BiMo2O6 (space group C2/c), (021)-oriented surface / ML-r2SCAN+rVV10 / E_surf: 1.0 J/m²
MgCdIn4Ag4S10 (space group R3), (10-10)-oriented surface / ML-DFT-r2SCAN / E_surf: 0.5 J/m²
Sc2NbN3 (space group Pnma), (012)-oriented surface / ML-DFT-r2SCAN / E_surf: 1.6 J/m²
LiScHf4Ba15O39 (space group P1), (10-1) surface / ML-DFT-r2SCAN / E_surf: 0.6 J/m²